Provenance: each value below was estimated by a machine-learned model emulating the named method, and none was calculated or measured. Some random noise has been added.

At the ML-estimated HSE06 level, the interstitial binding energy (relative to the existing neutral cluster and a distant neutral interstitial, positive if bound) for an interstitial Co atom bound to the dopant-decorated vacancy Be2V in Si (Fd-3m) is 1.98 eV.
The ML-estimated HSE06 result for the pair binding energy (energy of the isolated neutral defects minus that of the neutral pair) of a defect pair in silicon with interstitial Ti next to an extra Zr atom between lattice sites is 1.24 eV.
For a complex of one Pd atom in an interstitial position and Na at an interstitial site at nearest-neighbour separation in SiGe (F-43m), we find the ML-estimated HSE06 complex binding energy (sum of the two neutral formation energies minus that of the neutral pair) to be 0.88 eV.
Applied to the nearest-neighbour configuration of Ta on the Ge sublattice and a substitutional Cl atom in germanium (remark: all defects neutral), ML-estimated HSE06 gives the defect-defect binding energy as 2.1 eV.
For reference, the ML-estimated HSE06 pair dissociation energy (energy needed to split the neutral pair into isolated neutral defects) for Bi on the Ge sublattice with the Zn-on-Ge substitution as its nearest neighbour in germanium is 1.25 eV.
The defect-defect binding energy that ML-estimated HSE06 assigns to the nearest-neighbour configuration of Ru at an interstitial site and an extra Hf atom between lattice sites in SiGe, ordered as zinc blende (the real alloy is random) (remark: all defects neutral) is 1.76 eV.
According to ML-estimated HSE06, the pair binding energy (neutral charge states, negative if unbound) for the centre in SiGe, ordered as zinc blende (the real alloy is random) resulting from the capture of a single Ni interstitial by a vacancy left by a missing Si atom equals 3.1 eV.
Property: neutral complex binding energy; system: a pair of adjacent defects in silicon comprising Pt at an interstitial site and As substituting for Si; ML-estimated HSE06 value: 0.4 eV.
This section concerns SiGe, ordered as zinc blende (the real alloy is random) with the B-on-Si substitution sitting right next to an interstitial Fe atom, whose defect binding energy (pair and separate parts all uncharged, positive means bound) in ML-estimated HSE06 is 1.0 eV.
The ML-estimated HSE06 value of the defect-pair binding energy for a substitutional Co atom in the first coordination shell of one Pt atom in place of a host Si atom in Si (Fd-3m) (remark: all defects neutral) is 0.7 eV.
Within the ML-estimated HSE06 approximation, the pair binding energy (neutral charge states, negative if unbound) for interstitial Mn trapped at the Si monovacancy in SiGe, ordered as zinc blende (the real alloy is random) takes the value 2.8 eV.
As for Cr at an interstitial site bound to a vacancy with four In on neighbouring lattice sites in silicon (remark: all defects neutral), the stepwise interstitial binding energy with ML-estimated HSE06 comes out at 1.1 eV.
System: SiGe, ordered as zinc blende (the real alloy is random) with one F atom in place of a host Ge atom sitting right next to the Cu_Ge substitutional defect (remark: all defects neutral); functional: ML-estimated HSE06; binding energy: 1.1 eV.
As for substitutional Li and a single Ta interstitial on neighbouring sites in Si, the binding energy (drop in energy from two distant neutral defects to one neutral pair) with ML-estimated HSE06 comes out at 2.64 eV.
In the case of the first-neighbour pair formed by Pd substituting for Si and Sc at a site normally held by Ge in SiGe, ordered as zinc blende (the real alloy is random) (remark: all defects neutral), the defect-pair binding energy from ML-estimated HSE06 is about 2.0 eV.
